CeHICl (P-3m1) by ML-r²SCAN+rVV10 -> estimated E_gap with SO coupling 0.80 eV
TmAuAl (Pnma, orthorhombic) by ML-r2SCAN meta-GGA (remark: 4f levels left out) -> estimated E_gap with SO coupling 0.00 eV